hexagonal NbLuN$_2$ (P6$_3$/mmc), (10$\bar{1}$1) face
functional: ML-r2SCAN
E$_{vac}$ − E$_{VBM}$: 3.14 eV

orthorhombic AlCaSi (Pnma)
functional: ML-r2SCAN, quasi-harmonic to first order
r²SCAN orientation-averaged coefficient of linear thermal expansion at 300 K: 14.5 ×10⁻⁶ K⁻¹

monoclinic AlRa$_2$F$_7$ (C2/c)
functional: ML-r2SCAN
static ε$_r$: 9.3

Ag2BeF6 (P2/c, No. 13)
functional: ML-r2SCAN0
static ε$_r$: 6.23

PbTi$_3$O$_7$(001) (P2$_1$/m) on a SrN$_6$(001) (Fddd) substrate
functional: ML-r2SCAN+rVV10 with HSE06 band edges
valence-band offset (film minus the substrate): 0.41 eV

tetragonal AgMo$_6$C (P4/nmm), (001) face
functional: ML-r2SCAN+rVV10
WF: 4.22 eV

tetragonal Al$_2$ScSi (P4/mmm)
functional: ML-r2SCAN
G-modulus: 59 GPa

monoclinic Nb$_5$Hf$_5$Y$_2$C$_{12}$ (C2/m)
functional: ML-r2SCAN
bulk elastic modulus: 245 GPa

orthorhombic ZnCu$_2$GeSe$_2$S$_2$ (Pmn2$_1$), As$_\text{Se}$
functional: ML-DD-RSH-CAM
remark: further charges may be stable
E(0/-1) - E$_{VBM}$: 0.96 eV

tetragonal La4310 (I4/mmm)
functional: ML-r2SCAN+U
G-modulus: 88 GPa

amorphous Zr65Si21Ti14
functional: ML-r2SCAN
remark: a learned potential made the glass
per-atom formation energy: -0.31 eV atom⁻¹

triclinic Sn$_2$InCsF$_8$ (P$\bar{1}$)
functional: ML-r2SCAN
m$_h$*: 2.92 m₀

amorphous Al$_2$Zn$_2$O$_5$–Si interface
functional: ML-r2SCAN with hybrid band edges
remark: a learned potential made the glass; this method failed a lab check
conduction band offset (insulator relative to the semiconductor): 0.26 eV

Ba3Sc4O9 (R-3m), Cl on O's site
functional: ML-r2SCAN with HSE06 band edges
remark: further charges may be stable
E(+1/0) - E$_{VBM}$: 4.34 eV

rhombohedral thallium niobate (R$\bar{3}$), (0001) face
functional: ML-r2SCAN
E$_{vac}$ − E$_{VBM}$: 5.13 eV

hexagonal Ti$_4$CdN$_3$ (P6$_3$/mmc), (10$\bar{1}$2) face
functional: ML-LDA
WF: 3.54 eV